Machine-learning estimates, not calculations

formula & space group & case & method & result \\
\hline
zinc-blende gallium monoarsenide & - & Mo_{Ga}–C_{As} & estimated HSE06 & complex binding energy for (C_{As}-Mo_{Ga}) (q = -1) formed from C_{As} (q = -1) + Mo_{Ga} (q = 0) (positive means attraction) 0.12 eV \\
Ta & Im-3m & Cl migration by the vacancy mechanism, bcc, on Ta's site, paired with a vacancy of Ta & estimated r²SCAN & migration barrier 1.13 eV \\